These calculated values have been blurred a little, so none is exact

Formula, Symmetry, Case, Theory, Remark, Result
GaN, -, F-C pair (F_N–C_Ga), approximate HSE06, -, binding energy for C_Ga^+1 + F_N^+1 -> (C_Ga–F_N)^+2 (energy cost of separating the pair) 2 eV
Si, -, C-In pair (C_i–In_Si), approximate HSE06, -, binding energy for In_Si^-1 + C_i^0 -> (In_Si–C_i)^-1 (energy cost of separating the pair) 0.96 eV
AlAs, -, Be-Be pair (Be_Al–Be_Al), approximate HSE06, -, binding energy for Be_Al^-1 + Be_Al^-1 -> (Be_Al–Be_Al)^-2 (energy cost of separating the pair) 0.1 eV
orthorhombic HfO2, Pca2_1, Ta-Al pair (Ta_Hf–Al_Hf), approximate HSE06, some electrons of Al_Hf–Ta_Hf(-5) may be the host's own; Al_Hf–Ta_Hf(-5) may not be converged; some electrons of Ta_Hf(-4) may be the host's own, binding energy for Al_Hf^-1 + Ta_Hf^-4 -> (Al_Hf–Ta_Hf)^-5 (energy cost of separating the pair) -0.48 eV
cubic CaF2, -, vacancy-O pair (V_Ca–O_F), approximate HSE06, O_F–v_Ca can rearrange into a lower defect, binding energy for O_F^0 + V_Ca^-2 -> (O_F–V_Ca)^-2 (energy cost of separating the pair) 0.23 eV
monoclinic GaInO4Zn, P2/m, "O-Mg pair (O_i–Mg_Zn), alloy in an ordered configuration", approximate HSE06, -, binding energy for Fermi energy at the valence band edge (energy cost of separating the pair) 0.28 eV
cubic O3Y2, Ia-3, Zr-Ge pair (Zr_Y–Ge_Y), approximate HSE06, -, binding energy for Ge_Y^-1 + Zr_Y^+1 -> (Ge_Y–Zr_Y)^0 (energy cost of separating the pair) 0.54 eV
alpha-Al2O3, -, H-C pair (H_i–C_Al), approximate HSE06, C_Al–H_i(+2) may not be converged, binding energy for C_Al^+1 + H_i^+1 -> (C_Al–H_i)^+2 (energy cost of separating the pair) 0.97 eV